| formula | space group | case | functional | remark | result |
|---|---|---|---|---|---|
| CaMg2As2 | P-3m1 | point defect N_As, defect formation energy minimized over growth conditions | ML-r2SCAN with HSE06 band edges | further charges may be stable | formation energy with Fermi level in mid gap 1.44 eV |
| Ca3MoO6(010) surface | P21/c | from the bulk band edges | ML-HSE | - | ionization energy 7.41 eV |
| GaSbO4 | P21/c | point defect V_Ga⁰, gallium-rich environment | ML-r²SCAN | - | formation energy 10.73 eV |
| CaSe | Fm-3m | point defect As_Se | ML-HSE | further charges may be stable | transition level above valence band (0/-1) 1.07 eV |
| TmBiTe3 | R3m | Bi vacancy | ML-HSE | further charges may be stable; 4f levels left out | transition level above valence band (+1/0) 0.09 eV |
| C8H9FN6O | P-1 | - | ML-HSE | - | electronic permittivity 2.77 |
| PuRuI4Cl4 | P-4m2 | - | ML-r2SCAN+rVV10 | - | hole mass 2.34 m_e |
| Pd(111) on MoSi2(101) (molybdenum disilicide structure) | - | - | ML-r2SCAN+rVV10 | this method failed a lab check | work of separation 4.34 J/m² |
| C5H3CoN8NaLa2 | C2/c | - | ML-r2SCAN+rVV10 | - | hole mass 6.8 m_e |
| PrCd(111)/HfSiO4(101) interface | - | - | ML-r2SCAN+rVV10 with HSE06 band edges | this method failed a lab check; 4f levels left out | electron barrier 2.22 eV |
| C18H15Cl6NO5 | P1 | - | ML-r2SCAN+rVV10 | - | bulk modulus 12.5 GPa |
| VFeSr | P4/nmm | - | ML-GGA-PBEsol | - | bulk modulus 39.5 GPa |